Machine-learning estimates, not calculations

{"formula": "I4/mmm VNi3(101) on P-421c Pd4Se(100)", "xc": "ML-estimated r2SCAN+rVV10", "work of separation per unit area [J/m^2]": 4.9}
{"formula": "Ti2AlN(0001)/YZn(110) interface", "xc": "ML-estimated r2SCAN+rVV10", "work of separation per unit area [J/m^2]": 3.3}
{"formula": "δ-NbN(100)/Zr2N2S(0001) interface", "xc": "ML-estimated r2SCAN+rVV10", "remark": "this method failed a lab check: work of separation", "work of separation per unit area [J/m^2]": 2.1}
{"formula": "TaO2(100)/Rh2P(111) interface", "xc": "ML-estimated r2SCAN+rVV10", "work of separation per unit area [J/m^2]": 1.3}
{"formula": "Pm-3m Ti3AlC(100) on Fm-3m CaTe(100)", "xc": "ML-estimated r2SCAN+rVV10", "remark": "this method failed a lab check: work of separation", "work of separation per unit area [J/m^2]": 1}
{"formula": "NiAl(110) on Li3PO4(010)", "xc": "ML-estimated r2SCAN+rVV10", "remark": "this method failed a lab check: a work of adhesion's change between two substrates", "interface separation energy [J/m^2]": 0.6}
{"formula": "Zn(0001)/CdBr2(0001) [4H polytype] interface", "xc": "ML-estimated r2SCAN+rVV10", "remark": "this method failed a lab check: work of separation", "work of separation per unit area [J/m^2]": 0.3}
{"formula": "Tb(10-10)/ThN(100) interface", "xc": "ML-estimated r2SCAN+rVV10", "work of separation per unit area [J/m^2]": 2.1}
{"formula": "LiC(101)/CaO(100) interface", "xc": "ML-estimated r2SCAN+rVV10", "work of separation per unit area [J/m^2]": 0.7}
{"formula": "MgAg(100)/BaI2(100) interface", "xc": "ML-estimated r2SCAN+rVV10", "remark": "this method failed a lab check: work of separation", "work of separation per unit area [J/m^2]": 0.4}
{"formula": "Im-3m Nb(100) on Fm-3m Co(110)", "xc": "ML-estimated r2SCAN+rVV10", "work of separation per unit area [J/m^2]": 4.4}
{"formula": "hexagonal MoS2(0001)/YFeO3(110) interface", "xc": "ML-estimated r2SCAN+rVV10", "work of separation per unit area [J/m^2]": 0.4}
{"formula": "Pt6Si5(001)/Pr2O2Se(0001) interface", "xc": "ML-estimated r2SCAN+rVV10", "remark": "this method failed a lab check: work of separation", "work of separation per unit area [J/m^2]": 1.5}
{"formula": "Fm-3m Rb2O(111) on I4/mmm K2MgH4(001)", "xc": "ML-estimated r2SCAN+rVV10", "work of separation per unit area [J/m^2]": 0.2}
{"formula": "P63/mmc Sr(0001) on P6/mmm LaCu2(0001)", "xc": "ML-estimated r2SCAN+rVV10", "work of separation per unit area [J/m^2]": 2.3}
{"formula": "hexagonal NbN(10-10)/InP(110) interface", "xc": "ML-estimated r2SCAN+rVV10", "remark": "this method failed a lab check: work of separation", "work of separation per unit area [J/m^2]": 0.5}
{"formula": "P42/mnm Ti2N(110) on C2/c Ta2O5(100)", "xc": "ML-estimated r2SCAN+rVV10", "remark": "this method failed a lab check: work of separation", "work of separation per unit area [J/m^2]": 2.9}
{"formula": "GeAsSe(001)/SiO2(001) [P4_12_12] interface", "xc": "ML-estimated r2SCAN+rVV10", "work of separation per unit area [J/m^2]": 0.2}
{"formula": "HfGe2(021)/Nb3B4(001) interface", "xc": "ML-estimated r2SCAN+rVV10", "work of separation per unit area [J/m^2]": 3.6}
{"formula": "AgYTe2(101)/Gd3GaO6(110) interface", "xc": "ML-estimated r2SCAN+rVV10", "work of separation per unit area [J/m^2]": 0.6}
{"formula": "Fm-3m Al(111) on P4/mcc TaTe4(110)", "xc": "ML-estimated r2SCAN+rVV10", "work of separation per unit area [J/m^2]": 0.7}
{"formula": "Hf5Si3(0001)/ZrGe(001) interface", "xc": "ML-estimated r2SCAN+rVV10", "work of separation per unit area [J/m^2]": 3.3}
{"formula": "Pm-3m ZrIr3(100) on P4/mmm MnIr(101)", "xc": "ML-estimated r2SCAN+rVV10", "work of separation per unit area [J/m^2]": 5.2}
{"formula": "CdCN2(01-12)/CaSb2O6(10-12) interface", "xc": "ML-estimated r2SCAN+rVV10", "work of separation per unit area [J/m^2]": 0.9}